Machine-learning estimates, not calculations

## gallium(III) nitride, nearest-neighbor V_N–La_Ga pair
ML-HSE06 results
remark: shallow levels aren't counted
(+/0) thermodynamic transition level above the valence band edge: 2.77 eV

## beta-Ga2O3 in C2/m, Zr on Ga's site next to interstitial Cl
ML-estimated HSE06 results
remark: shallow levels aren't counted
(2+/+) thermodynamic transition level above the valence band edge: 2.29 eV

## fluorite calcium difluoride, nearest-neighbor Ga_Ca–Be_Ca pair
surrogate HSE06 results
remark: shallow levels aren't counted
(2+/+) thermodynamic transition level above the valence band edge: 1.01 eV

## monoclinic hafnium dioxide in No. 14, nearest-neighbor Na_Hf–La_Hf pair
surrogate HSE06 results
remark: shallow levels aren't counted
(0/−) thermodynamic transition level above the valence band edge: 0.85 eV

## corundum (aluminium oxide), nearest-neighbor O_i–P_O pair
ML-HSE06 results
remark: shallow levels aren't counted
(+/0) thermodynamic transition level above the valence band edge: 3.55 eV

## bixbyite indium sesquioxide, nearest-neighbor Zr_In–B_In pair
estimated HSE06 results
remark: shallow levels aren't counted
(2+/+) thermodynamic transition level above the valence band edge: 0.42 eV

## 4H-carborundum in No. 186, nearest-neighbor Bi_C–Al_Si pair
ML-HSE06 results
remark: shallow levels aren't counted
(0/2−) thermodynamic transition level above the valence band edge: 3.09 eV

## α-quartz silicon dioxide, nearest-neighbor Na_Si–B_Si pair
ML-predicted HSE06 results
remark: shallow levels aren't counted
(−/2−) thermodynamic transition level above the valence band edge: 3.25 eV